Estimates, from a fitted model

Each compound, then its ML-estimated fundamental band gap [eV]
Dy0.08Y1.92Li0.3O2.92 = 5.89
TmFeSe5O15 = 2.70
Y3RuO7 = 1.45
K2BaSe2 = 3.20
LuN0.85O0.15 = 1.81
RbCd4In5S12 = 2.34
NH9S3 = 4.21
TlAsEuS4 = 1.58
ZnSe0.99O0.01 = 2.61
YAgS2 = 2.59
Rb3Y(AsO4)2 [P-3m1] = 5.38
La3CuSnSe7 = 1.76
Mg2.76Sc0.24N2 = 3.17
TlK0.7Cs0.3C4Al4 = 1.72
In2Se1.36Te1.64 = 1.34
SrZnSiO4 [Ama2] = 5.78